Surrogate-model predictions

Within ML-HSE06, the In_Hf-Y_Hf pair in monoclinic HfO2 (remark: shallow levels aren't counted) is found to have a charge transition level (0/-2) below the conduction band minimum of 4.56 eV.
Zn at a site normally held by Ga next to substitutional I on the O site in β-Ga2O3 was studied in ML-estimated HSE06 (remark: shallow levels aren't counted), where its +2/+1 level below the conduction band minimum equals 3.11 eV.
One P atom in place of a host Al atom directly beside Hf substituting for Al in θ-Al2O3 (C2/m) was studied in ML-predicted HSE06 (remark: shallow levels aren't counted), where its energy of the +3/+1 transition below the conduction band bottom equals 3 eV.
The W-on-Zr substitution adjacent to a single Sc atom replacing Zr in monoclinic ZrO2 was studied in surrogate HSE06 (remark: shallow levels aren't counted), where its CBM-referenced depth of ε(-1/-2) equals 0.21 eV.
A complex of an Al atom occupying a Hf site and a C atom occupying an O site in zircon-type HfSiO4 was studied in ML-HSE06 (remark: shallow levels aren't counted), where its transition level below conduction band (-2/-3) equals 2.7 eV.
Within ML-predicted HSE06, the Nb_Ga-N_i complex in wurtzite GaN (P63mc) (remark: shallow levels aren't counted) is found to have a distance of the 0/-1 level below the conduction band of 0.08 eV.